However they are worded, all statements below give machine-learned estimates of the named method's results, not calculations or measurements. Some random noise has been added.

Note that the ML-estimated HSE06 hybrid DFT binding energy of the complex (neutral defects, positive if bound) for a vacancy of La next to Cd on Al's site in rhombohedral LaAlO3 (R-3c) is -0.6 eV.
Entry for the vacancy-centred Te4V cluster in elemental silicon-I (remark: all defects neutral): ML-estimated HSE06 hybrid DFT total cluster binding energy = 10.8 eV.
Note on ZnO(10-10) (wurtzite structure) coated with Pt(111), with F at 12.9 atoms per nm² at the boundary (remark: this method failed a lab check: a work of adhesion's change between two substrates): interfacial work of separation with ML-estimated r2SCAN+rVV10 is 1.6 J/m^2.
Checked the ML-estimated r2SCAN meta-GGA bulk-to-interface segregation energy for an interstitial Sc atom located at the Ge(110)/NiSi boundary (remark: an idealized interface) and got -2.1 eV.
The ML-estimated r2SCAN+rVV10 prediction for the work of separation (relaxed separated slabs minus the joined interface, per unit area, with the impurity on its preferred side) of Os(0001) deposited over 11.2 atoms of Cl per square nanometre on GeO2(110) (rutile structure) (remark: this method failed a lab check: a work of adhesion's change between two substrates) is about 0.9 J/m^2.
With exchange and correlation described by ML-estimated r2SCAN meta-GGA, the interfacial segregation energy (energy at the preferred interface site, taking the semiconductor interior as zero) for one S atom in an interstitial position at the junction of amorphous Ca0.8Ge0.2O1.2 and SiGe(001) (remark: an idealized interface; a learned potential made the glass) is about -2.2 eV.
Next is gold in an interstitial position complexed with iron in an interstitial position in theta-aluminum oxide, where ML-estimated HSE06 hybrid DFT puts the association energy for neutral defects (> 0 is attractive) at 2.79 eV.
The ML-estimated r2SCAN+rVV10 number for the work of separation (relaxed separated slabs minus the joined interface, per unit area, with the impurity on its preferred side) of CuPd(110) on LaAlO3(10-14) (rhombohedral perovskite structure) with C at a dose of 1.2e15 cm^-2 trapped beneath the film (remark: this method failed a lab check: a work of adhesion's change between two substrates) is 1.13 J/m^2.
ML-estimated r2SCAN+rVV10 predicts the work of separation (relaxed, with the impurity staying on whichever surface gives the lower energy) for an interface holding 1.1e15 atoms/cm² of Cl between In(101) and ZrC(001) (rock salt structure) (remark: this method has passed no lab check, and failed one on pairs that react) to be 0.7 J/m^2.
